Properties predicted by machine learning for real and hypothetical materials (not simulated directly).

Crystal  Space group  System  Functional  Site-exchange energy for two neighboring atoms [eV]
O8Ti3Zr  P-1  paired Ti-on-Zr and Zr-on-Ti antisites, charge: 0  ML-DFT-r2SCAN  -0.12
indium oxyfluoride (InOF)  Fddd  paired F-on-O and O-on-F antisites, charge: 0  ML-DFT-r2SCAN  0.76
C16O48Ti7V  P-1  paired V-on-C and C-on-V antisites, charge: 0  ML-DFT-r2SCAN  2.08
AlIrTa  Cmcm  paired Ir-on-Ta and Ta-on-Ir antisites, charge: 0  ML-DFT-r2SCAN  2.06
W4Zn11  P-1  paired Zn-on-W and W-on-Zn antisites, charge: 0  ML-DFT-r2SCAN  1.47
Fe2O6Sr3  R-3c  paired Fe-on-Sr and Sr-on-Fe antisites, charge: 0  ML-r2SCAN+U  3.48
Ba2Se2SnTe2  P222_1  paired Sn-on-Te and Te-on-Sn antisites, charge: 0  ML-r2SCAN+rVV10  3.17
La4Co7SiSb14Rh8  P-3m1  Co and Sb on each other's sites, charge: 0  ML-DFT-r2SCAN  2.57
AlBiCdTe  R3m  paired Al-on-Cd and Cd-on-Al antisites, charge: 0  ML-r2SCAN+rVV10  0.36
CrCoIr2  Cmcm  Co and Cr on each other's sites, charge: 0  ML-DFT-r2SCAN  0.30
C2H5N5  P3_1  paired C-on-H and H-on-C antisites, charge: 0  ML-DFT-r2SCAN  0.62
C9H9N3O4  P-1  paired H-on-N and N-on-H antisites, charge: 0  ML-DFT-r2SCAN  0.95
CuPtSb  F-43m  Sb and Cu on each other's sites, charge: 0  ML-DFT-r2SCAN  1.72
N3Ti2V2  C2/m  paired Ti-on-V and V-on-Ti antisites, charge: 0  ML-DFT-r2SCAN  0.32
Zr2InSb2  P4/mbm  Sb and Zr on each other's sites, charge: 0  ML-DFT-r2SCAN  2.70
Ca8Cd3Rh2  C2/m  paired Cd-on-Rh and Rh-on-Cd antisites, charge: 0  ML-DFT-r2SCAN  0.42
Ni3F  P-4m2  F and Ni on each other's sites, charge: 0  ML-DFT-r2SCAN  1.46
Ca2O8Ti3  P6_3mc  paired Ca-on-Ti and Ti-on-Ca antisites, charge: 0  ML-DFT-r2SCAN  1.53
F9Mg2Rb3Sr  P-3m1  paired Mg-on-Rb and Rb-on-Mg antisites, charge: 0  ML-DFT-r2SCAN  3.44
CO7Ta8  Fm-3m  paired C-on-O and O-on-C antisites, charge: 0  ML-DFT-r2SCAN  0.14
Cd2Nd  P6/mmm  paired Cd-on-Nd and Nd-on-Cd antisites, charge: 0  ML-DFT-r2SCAN  1.70
F2OZr8  C2/m  paired F-on-O and O-on-F antisites, charge: 0  ML-DFT-r2SCAN  0.99
AsCd2Ga2SbTe2  R3m  paired Cd-on-Ga and Ga-on-Cd antisites, charge: 0  ML-r2SCAN+rVV10  0.23
CoGa2  Cmcm  paired Ga-on-Co and Co-on-Ga antisites, charge: 0  ML-DFT-r2SCAN  1.76
CsAgS  Pnma  Ag and Cs on each other's sites, charge: 0  ML-r2SCAN+rVV10  1.85
NiPd3Pt2Te11  R-3  paired Ni-on-Pt and Pt-on-Ni antisites, charge: 0  ML-DFT-r2SCAN  0.26
YCrGe  P4/nmm  Cr and Y on each other's sites, charge: 0  ML-DFT-r2SCAN  2.93
GaSb  P63mc  Sb and Ga on each other's sites, charge: 0  ML-DFT-r2SCAN  2.16
CN4Ti5  R-3m  paired C-on-N and N-on-C antisites, charge: 0  ML-DFT-r2SCAN  -0.16
Ba2IrO6Pd  C2/m  paired Ba-on-Ir and Ir-on-Ba antisites, charge: 0  ML-DFT-r2SCAN  5.17
Al3Cu10In2Rh3Ta4  Fm-3m  paired Al-on-Cu and Cu-on-Al antisites, charge: 0  ML-DFT-r2SCAN  0.48
Ca122 (CaFe2As2)  I4/mmm  paired As-on-Fe and Fe-on-As antisites, charge: 0  ML-DFT-r2SCAN  3.87